Approximate values from a learned model for known or invented materials (not simulated directly).

With ML-r²SCAN, we obtain for the interface between Re and β-Ga₂O₃(100) a specific interfacial energy of 2.38 J/m2.
With ML-r²SCAN, we obtain for the interface between PdSn₄ and Ga₂AsSb(110) a specific interfacial energy of 0.47 J/m2.
Calculations on TiN on Ge(001) with ML-r²SCAN yield a specific interfacial energy of 1.89 J/m2.
Calculations on the interface between PdIn and In₂AsP(001) with ML-r²SCAN yield a specific interfacial energy of 0.80 J/m2.
Calculations on the interface between WB₂ and InP(110) with ML-r²SCAN yield a specific interfacial energy of 1.72 J/m2.
Calculations on MoIr on InAlP2(001) with ML-r²SCAN yield a specific interfacial energy of 0.87 J/m2.
Calculations on the interface between ScAg and InAlP₂(001) with ML-r²SCAN yield a specific interfacial energy of -1.07 J/m2.
With ML-r²SCAN, we obtain for the interface between TiB₂ and Cd₂SeTe(001) a specific interfacial energy of 1.95 J/m2.